Learned estimates of DFT results for materials that may not exist (not calculations):

* PrHoEr3Tm3O12 (space group P2/c): ML-r2SCAN (remark: 4f levels left out) predicted direct band gap 4.75 eV